Estimates, from a fitted model

# ML-estimated formation enthalpy [eV/atom]; ML-estimated thermal conductivity [W/(m K)]; ML-estimated volume per atom [Å^3]; ML-estimated melting temperature T_m [kelvins]; ML-estimated Debye temperature [K]
Mn23Ce6 -0.15 3.9 16.51 1400 283
SrPt3 -0.58 28 18.52 2000 231
Sr2Sb3 -0.88 1.6 33.4 1300 213
CuCl3 -0.59 1.7 23.8 390 180
Cu3YS4 -0.92 6.0 18.12 1200 283
CeGeClO3 -2.78 2.5 16.01 1600 363
Rb3Ca6Cu4Cl3O22 -1.67 1.7 14.50 1100 344
gallane (GaH3) 0.17 6.0 13.24 230 257
V2Cl3 -1.53 2.7 20.3 1200 256
Sc4SiS3 -1.84 27 18.29 2400 485
Mn0.9Co0.1O -1.93 4.6 11.11 1800 490
TlFe2Se2 -0.31 1.8 20.9 1100 167
Na2Hf3ZnAg6S11 -0.97 0.48 20.8 1200 210
LuPdAl2 -0.81 29 17.97 1600 331
K8MnS5 -1.31 1.6 30.2 1100 241
BCd 0.07 48 13.26 1200 355
Fe0.651Zn0.279O (Fm-3m) -1.60 5.4 10.31 1600 465
NaGe6Se8 (R-3) -0.37 0.9 25.4 800 195
TaAl (Fd-3m) -0.31 26 16.43 2300 366
Sc2Sn -0.74 4.9 23.1 2100 343
NaZnN -0.23 7.1 12.94 1200 461
Zr0.6Hf0.4N0.56 -1.52 25 15.17 2600 394
Na2ZnFeBF9 -2.87 1.4 12.22 870 370
K2Re2WO11 -1.94 1.4 15.47 920 236